Compound	Symmetry	System	Method	Remark	Result
Sc3TiZn2	P4mm, tetragonal	-	ML-DFT-r2SCAN	-	CIELAB lightness L* 75.9
AcTiF7	P21/c, monoclinic	-	ML-r²SCAN+rVV10	-	predicted minimum vertical band gap in the presence of SOC 4.95 eV
HfTiZn6	P-6m2	-	ML-DFT-r2SCAN	-	imaginary part of the interband dielectric function at 1.5 eV 23.3
RhTi24S47	P1, triclinic	neutral vacant sulfur site (Va_S)	ML-DFT-PBEsol	-	vacancy-induced Δμ_tot 0.009 μB
Hf5Ti10Si3P6	I4/mcm, tetragonal	-	ML-DFT-r2SCAN	-	imaginary part of the interband dielectric function at 0.75 eV 47.0
Sr4Ca9Ga2Si6O28	P21/c, monoclinic	-	ML-DFT-r2SCAN	-	absolute infrared intensity of the most intense band 2649 km/mol
Ti7GeO16	Immm, orthorhombic	bismuth-for-germanium substitution (Bi_Ge)	ML-r²SCAN, against HSE06's band edges	-	deepest defect level measured from the nearest band edge 1.06 eV
Ca2LaAlGaRu4	P4mm, tetragonal	-	ML-DFT-r2SCAN	-	bare intraband plasma frequency ħω_p 3.60 eV
YScPt	P4/nmm, tetragonal	-	ML-DFT-r2SCAN	-	width of the hyperbolic region 0.000 eV
CdBr2(0001)/KErTe2(0001) heterostructure	-	-	ML-r²SCAN+rVV10 with HSE06 band edges	4f levels left out	conduction-band offset (CdBr2 minus KErTe2) -2.11 eV
Zn9Sn6Ge2Pt3	P63/mmc	-	ML-vdW-DF-cx	-	net spin moment 0.000 μ_B/atom
BaMg2V2O8	R-3, rhombohedral	-	ML-DFT-r2SCAN	-	mean vibrational frequency 395 cm-1